# ML estimates for real and hypothetical materials

[ML-r2SCAN shifted to the HSE06 gap] Bi2BrF5 (Immm): refractive index at 589 nm = 2.07
[ML-r2SCAN shifted to the HSE06 gap] cesium zinc borate fluoride (CsZn2(BO3)F2) (R-3c): refractive index at 589 nm = 1.55
[ML-r2SCAN+rVV10 shifted to the HSE06 gap] Ra2Ca2Bi2O (I4/mmm): refractive index at 589 nm = 3.37
[ML-r2SCAN+rVV10 shifted to the HSE06 gap] K2FeTiS4 (Fddd): refractive index at 589 nm = 2.41
[ML-r2SCAN+rVV10 shifted to the HSE06 gap] Rb2BeS2 (P-1): refractive index at 589 nm = 1.89
[ML-r2SCAN+rVV10 shifted to the HSE06 gap] ZnHgBrO4 (P21/c): refractive index at 589 nm = 2.07
[ML-r2SCAN+rVV10 shifted to the HSE06 gap] KInAgPbCl11 (P-1): refractive index at 589 nm = 2.20
[ML-r2SCAN+U shifted to the HSE06 gap] MnAlTaO6 (Cm): refractive index at 589 nm = 2.36
[ML-r2SCAN+rVV10 shifted to the HSE06 gap] TaIrO4 (Pmn21): refractive index at 589 nm = 2.76
[ML-r2SCAN shifted to the HSE06 gap] Nd3Si4Ag7S16 (P63): refractive index at 589 nm = 2.61
[ML-r2SCAN+rVV10 shifted to the HSE06 gap] C2H6NaSn3PSe (P21/c): refractive index at 589 nm = 3.28
[ML-r2SCAN+rVV10 shifted to the HSE06 gap] Sr3LaAsTe2Se (R3m): refractive index at 589 nm = 3.05